Surrogate-model predictions

Task: estimate the surrogate r²SCAN+rVV10 result for α2-Ti3Al(0001) on top of tetragonal AgGaS2(103) (remark: this method failed a lab check: work of separation).
Answer: ideal work of separation (W_sep) 2.78 J/m^2

Task: estimate the surrogate r²SCAN+rVV10 result for B2 YAg(100) on top of tetragonal VNi3(001).
Answer: ideal work of separation (W_sep) 4.03 J/m^2

Q: What does surrogate r²SCAN+rVV10 give for cubic PbSe(100) on top of cubic K2SnCl6(100)?
A: The ideal work of separation (W_sep) is 0.19 J/m^2.

Q: What does surrogate r²SCAN+rVV10 give for trigonal IrGe4(0001) on top of orthorhombic Mo2C(101)?
A: The ideal work of separation (W_sep) is 3.61 J/m^2.

Q: What does surrogate r²SCAN+rVV10 give for tetragonal ZnSiAs2(110) on top of ilmenite-type CaSnO3(10-14)?
A: The ideal work of separation (W_sep) is 1.51 J/m^2.

Q: What does surrogate r²SCAN+rVV10 give for hexagonal Sr(0001) on top of rhombohedral KLaTe2(0001) (remark: this method failed a lab check: work of separation)?
A: The ideal work of separation (W_sep) is 0.44 J/m^2.

Task: estimate the surrogate r²SCAN+rVV10 result for A15 Nb3Au(100) on top of cubic ScAs(100).
Answer: ideal work of separation (W_sep) 2.2 J/m^2

Task: estimate the surrogate r²SCAN+rVV10 result for CsCl-type NdCd(111) on top of orthorhombic Si2N2O(100) (remark: this method failed a lab check: work of separation).
Answer: ideal work of separation (W_sep) 3.05 J/m^2

Task: estimate the surrogate r²SCAN+rVV10 result for Fm-3m Au(110) on Cmcm VB(001).
Answer: ideal work of separation (W_sep) 3.75 J/m^2

Q: What does surrogate r²SCAN+rVV10 give for trigonal Sm2O2S(01-11) on top of GaSe(0001) (P6_3/mmc)?
A: The ideal work of separation (W_sep) is 0.31 J/m^2.

Task: estimate the surrogate r²SCAN+rVV10 result for bcc V(110) on top of orthorhombic LaAsTe(100) (remark: this method failed a lab check: work of separation).
Answer: ideal work of separation (W_sep) 2.4 J/m^2

Task: estimate the surrogate r²SCAN+rVV10 result for tetragonal LuVO4(100) on top of tetragonal CdSnAs2(101).
Answer: ideal work of separation (W_sep) 0.46 J/m^2